ML-r2SCAN meta-GGA gives Al₂₀V₂Hf in Fd3̄m a free-carrier plasma frequency of 2.58 eV. ML-r2SCAN meta-GGA gives Bi₅GaCd₂ in Cm a free-carrier plasma frequency of 4.49 eV. ML-r2SCAN meta-GGA gives AuHf₅B₂ in I4/mcm a free-carrier plasma frequency of 2.56 eV. ML-r2SCAN meta-GGA predicts that Al₂V₃Sc in P3̄m1 has a free-carrier plasma frequency of 1.61 eV. ML-r2SCAN meta-GGA predicts that Rh₃Ni₃Zr₂ in Pmmm has a free-carrier plasma frequency of 4.28 eV. ML-r2SCAN meta-GGA predicts that RuNiHfSc in F4̄3m has a free-carrier plasma frequency of 5.09 eV. ML-r2SCAN meta-GGA predicts that YAgGe in P-6m2 has a free-carrier plasma frequency of 2.26 eV. ML-r2SCAN meta-GGA predicts that Ir₂ScO₆ in Fd3̄m has a free-carrier plasma frequency of 1.24 eV. ML-r2SCAN meta-GGA gives Ba4P2Pd8C5 in P4/mmm a free-carrier plasma frequency of 2.88 eV. ML-r2SCAN meta-GGA gives IrDy₆Ca₃ in Cmcm a free-carrier plasma frequency of 1.68 eV. ML-r2SCAN meta-GGA gives Ca2U3B10Os15 in C2/m a free-carrier plasma frequency of 2.01 eV. ML-r2SCAN meta-GGA predicts that NiCoLa₂Ge₂ in P4̄m2 has a free-carrier plasma frequency of 2.36 eV. ML-r2SCAN, from the Fermi surface predicts that lanthanum dialuminide in Cmmm has an average plasma frequency ω_p of 3.34 eV. ML-r2SCAN meta-GGA predicts that Ti₃SiB₂Pt₆ in P4₂/mcm has a free-carrier plasma frequency of 3.26 eV. ML-r2SCAN meta-GGA gives Ni₆VGe₁₀ in C2/m a free-carrier plasma frequency of 2.72 eV. ML-r2SCAN meta-GGA gives Ba2Rh2Zn in Fdd2 a free-carrier plasma frequency of 2.18 eV. ML-r2SCAN meta-GGA gives Pd₉Zr₄Hf₂Sr₃ in P4/mmm a free-carrier plasma frequency of 3.71 eV. ML-r2SCAN meta-GGA predicts that PdNi₂Zr in P4/mmm has a free-carrier plasma frequency of 2.66 eV. ML-r2SCAN meta-GGA predicts that Zn₃Pd₂Ba in Cmcm has a free-carrier plasma frequency of 3.57 eV. ML-r2SCAN meta-GGA predicts that Co₇B₃ in P6₃mc has a free-carrier plasma frequency of 2.85 eV. ML-r2SCAN meta-GGA predicts that Au₄PtNiBa₁₀ in P4mm has a free-carrier plasma frequency of 2.14 eV. ML-r2SCAN meta-GGA gives InFe2Ag6Bi4Se in R-3m a free-carrier plasma frequency of 2.94 eV. ML-r2SCAN+rVV10 gives TiBS₃ in Pnma a free-carrier plasma frequency of 1.24 eV. ML-r2SCAN+rVV10 gives SnY3Se6 in P21/m a free-carrier plasma frequency of 1.19 eV. ML-r2SCAN meta-GGA gives In₃Hf₃Y₂Sr₄ in Pbam a free-carrier plasma frequency of 1.69 eV. ML-r2SCAN+rVV10 predicts that CuY₈Sb₃Te₄ in R3̄m has a free-carrier plasma frequency of 2.30 eV. ML-r2SCAN meta-GGA gives Ga₄Fe₅Mn in Pmmm a free-carrier plasma frequency of 3.10 eV. ML-r2SCAN meta-GGA predicts that Zn₅Ni₃Sr₂ in P4̄m2 has a free-carrier plasma frequency of 4.26 eV. ML-r2SCAN meta-GGA gives Ag₃BPt₇Rh₉ in R3m a free-carrier plasma frequency of 4.88 eV. ML-r2SCAN meta-GGA gives Ga₂In₂CdMgCa₁₆ in Immm a free-carrier plasma frequency of 1.82 eV. ML-r2SCAN meta-GGA gives AuPt₂Mg₅ in R3̄ a free-carrier plasma frequency of 4.80 eV. ML-r2SCAN meta-GGA predicts that Au₁₃NbCa₃K in P4/mmm has a free-carrier plasma frequency of 3.98 eV.